Estimates, from a fitted model

Columns: ML-estimated electrical resistivity [microhm-centimetres]; ML-estimated polycrystalline bulk modulus [GPa]; ML-estimated formation enthalpy [eV/atom]
Sm3InO (Pm-3m, No. 221) 44.8 81 -1.54
ScMn3B (Pm-3m, No. 221) 103 138 -0.35
Eu6Pd9Rh4Pt 54 118 -0.67
PdPb4 (P4/nbm, No. 125) 44.4 52 -0.14
BeRh2C2 66 220 -0.02
TmSn2Pt2 (P4/nmm, No. 129) 41.3 125 -0.89
NdCaSi 146 54 -0.67
TmB2Rh2C 55 216 -0.61
CePtIn2.8Zn1.2 34.8 89 -0.63
SrGa0.26Al0.74Ge (P6/mmm, No. 191) 78 49.7 -0.55
Zr(NiGe)2 (I4/mmm, No. 139) 30.9 153 -0.63
Sb2TeS 135 37.0 -0.19
V0.05Nb0.95Si2 57 190 -0.53
Co3N 95 207 0.03
Zr0.8Ta0.2 66 96 -0.04
Mn8N 140 144 -0.15